# Neural-network predictions for real and hypothetical materials (not calculations)

cubic BaF2(110) on a hexagonal Mg(10-11) substrate, coincidence cell 3 by ML-r2SCAN+rVV10 (remark: this method failed a lab check) → work of separation 0.63 J/m²
strontium lanthanum osmium oxide Sr2LaOsO6 (space group P21/c, monoclinic), (001) surface plane by ML-r²SCAN → ionization energy 2.64 eV
C18H10F6 (space group P-1, triclinic) by ML-r2SCAN+rVV10 → hole mass 6.0 m_e
In2BeGeN4 (space group Cm, monoclinic) by ML-r²SCAN → electronic permittivity by r2SCAN 6.40
Ta2Se/Si(001) interface, with interfacial Be by ML-r²SCAN → interface energy 0.60 J/m²
thallium cobalt hafnium sulfide TlCoHfS3 (space group P21/m, monoclinic) by ML-HSE06 with spin-orbit coupling where it matters, averaged at 300 K, over all directions → mean hole mass in HSE06 3.02 mₑ
rhombohedral NaYS2(0001)/trigonal AgScSe2(10-14) junction by ML-r2SCAN+rVV10 with HSE06 band edges → valence offset (film less substrate) -0.63 eV
Al2Mg3Si3O12 (space group Ia-3d, cubic), Al-site Zr, in the growth that favours it most by ML-r2SCAN with HSE06 band edges (remark: further charges may be stable) → formation energy with Fermi level in mid gap 0.48 eV
CdHfP2O8 (space group C2/m, monoclinic), vacancy on the Cd sublattice, in the growth that favours it most by ML-r2SCAN with HSE06 band edges (remark: further charges may be stable) → formation energy with Fermi level in mid gap 0.83 eV
lithium aluminum boride LiAl3B8 (space group P6/mmm, hexagonal), (10-11) surface plane by ML-r²SCAN → work function 4.08 eV
MgWO4 (space group P-1), Mg migration by the vacancy mechanism, charge: 2, path: the easiest by ML-HSE06 on a learned potential's paths → migration barrier 1.44 eV
Na10Mg3Cd2Cl20 (space group Pnma), (001) surface, from the bulk band edges by ML-HSE06 → ionization energy 7.86 eV